Compound	Space group	Functional	non-SOC r2SCAN band gap [eV]
ordered SrHf0.5Ti0.5S3	R-3m	ML-r²SCAN	0.3
Ta2W2S11	R-3m	ML-r²SCAN	0.4
FrKRuBr6	P312	ML-r²SCAN	0.5
C12H16CaLi2N12O16	C2/m	ML-r²SCAN	4.9
Ba5MgSe6	C2/m	ML-r²SCAN	2.3
Cs2SnSe2S	C2/m	ML-r²SCAN	2.5
CaCo2F8	C2/c	ML-r²SCAN	1.9
CaHgO2	C2/m	ML-r²SCAN	2.6
C10H4O2W2	P1	ML-r²SCAN	1.4
Ca3Sc2N4	C2/m	ML-r²SCAN	1.0
BaSrHgP2	Cmc21	ML-r²SCAN	0.7
K2SnAs2S6	P-3	ML-r²SCAN	1.4
K3LiNp2Se6	C2/m	ML-r²SCAN	1.3
Rb2Ca(SeO3)2	R-3m	ML-r²SCAN	5.0
Ba3H5Cl	Cmcm	ML-r²SCAN	2.9
Ge19H14O2S3	Pm	ML-r²SCAN	1.3
NaTlS3	Cmc21	ML-r²SCAN	1.2
SrY2PdO5	P4/mbm	ML-r²SCAN	2.7
CeHPo	P-6m2	ML-r²SCAN	0.7
SrAg2F8	I422	ML-r²SCAN	2.0
C14H12N2O4PtMg	P-1	ML-r²SCAN	2.3
C8H8GeNO2	P21	ML-r²SCAN	3.1
HAsTeO5	P21/c	ML-r²SCAN	4.0
C17H16O4Mo2	C2/c	ML-r²SCAN	2.7
Ba2OS	R-3m	ML-r²SCAN	2.4
Cs(SO3)F	P21/c	ML-r²SCAN	6.3
Pb10H24CdCl2N4Se2	P-1	ML-r²SCAN	2.2
ZrPt2Se2O12	P21/c	ML-r²SCAN	2.0
BeCdSi2As4	I-4	ML-r²SCAN	1.4
Y3AlN4	Cm	ML-r²SCAN	1.5
Be3H6AgClN4	R-3m	ML-r²SCAN	3.2
Pb3BrCl7	Cm	ML-r²SCAN	2.5